Machine-learning estimates, not calculations

## diamond cubic Si, Cu–Fe defect pair (Cu_i–Fe_i)
ML-predicted HSE06 results
remark: shallow levels aren't counted
(+/0) donor level above the valence band: 0.92 eV